Surrogate-model predictions for known or invented materials (not first-principles results).

With ML-r2SCAN and r2SCAN+rVV10, we obtain for Ca3Bi8Rh2O22 [P21/c] an ε_inf of 7.7.

Calculations on a Nb2CS2 contact to monolayer MoSi2N4 with ML-r2SCAN+rVV10 with HSE06 band edges (remark: this method failed a lab check) yield a φBn of 1.9 eV.

Calculations on In6Si3Pd26 [C2/m] with ML-r2SCAN yield a plasma frequency of 3.5 eV.

With ML-r2SCAN, we obtain for Y8Sc4In4C3N [P1] a formation enthalpy of -0.8 eV/atom.

Calculations on Gd2Hf2O7(001) surface [Pm] (from the bulk band edges) with ML-r2SCAN yield an ionization potential (IP) of 6.3 eV.

With ML-DD-RSH-CAM, we obtain for Vac_S in CsSmSiS4 [P2_12_12_1] (remark: further charges may be stable; 4f levels left out) a transition level ε(+1/0) measured from the VBM of 2.2 eV.

With ML-HSE06+SOC, we obtain for the In0.25Al0.1875Ga0.5625As/MgSSe (Se content 31.25%) heterojunction, pseudomorphic on GaAs(001) (remark: this method failed a lab check) a valence band offset of the first layer with respect to the second layer of 2.2 eV.

Calculations on melt-quenched amorphous Al2O3-MgO-SiO2-Y2O3 (35.2 mol% MgO, 23.9 mol% SiO2 and 4.2 mol% Y2O3, balance Al2O3) with ML-r2SCAN (remark: a learned potential made the glass) yield an E_form of -3.1 eV/atom.

Calculations on Rb2Th4H13(031) surface [Pmmm] with ML-r2SCAN yield a surface formation energy of 0.6 J m-2.

Calculations on the β-Al0.75In0.25GaO3/β-Al0.5In0.25Ga1.25O3 heterojunction, pseudomorphic on β-Al0.5Ga1.5O3(001) with an ML model of a dielectric-dependent hybrid+SOC (remark: this method failed a lab check) yield a conduction band offset of the second layer with respect to the first layer of -0.3 eV.

With ML-r2SCAN, we obtain for LuNi3Cu2 [Pnna] a formation enthalpy of -0.3 eV/atom.

With ML-r2SCAN with HSE06 band edges, we obtain for a RuSb/Si(100) Schottky contact, with interfacial As (remark: this method failed a lab check) a φBn of 0.4 eV.